# Approximate values from a learned model

1. Sb2VRe3(10-17) surface (R-3m): ML-r2SCAN electron work function 4.41 eV
2. Nb(110) (Im-3m) deposited on GeTe(100) (Fm-3m): ML-r2SCAN+rVV10 (remark: this method failed a lab check) separation work 2.69 J/m²
3. Os(0001) bonded to Pd2Si(11−21): ML-r2SCAN+rVV10 (remark: this method failed a lab check) ideal work of separation (W_sep) 4.04 J/m²
4. ZnLa2BaSe5 (I4/mcm): ML-r2SCAN r2SCAN-BTE orientationally averaged lattice thermal conductivity at 300 K in the isotopically pure limit 0.91 W/m·K
5. Ca18Ag13Sn3Au2 (P4mm): ML-HSE06 estimated E_g 0.00 eV
6. Ta2NiCa3O9 (P-3m1): ML-HSE06 electronic part of the relative permittivity (ε_el) 4.09
7. CsAs2Se3 (Pnma), Sn_Se center, under the most favorable growth conditions for the defect: ML-r2SCAN+rVV10 with HSE06 band edges (remark: further charges may be stable) midgap formation energy 1.93 eV
8. Ca4P2O(110) (I4/mmm)/Cu2PbSe3(010) (Cc) heterojunction: ML-r2SCAN+rVV10 with HSE06 band edges ΔE_v (Ca4P2O relative to Cu2PbSe3) 0.01 eV